| Crystal | Space group | Functional | Splitting of the top two valence bands [eV] |
|---|---|---|---|
| Li3Tl(NO3)4 | R32, No. 155 | ML-r²SCAN | 0.17 |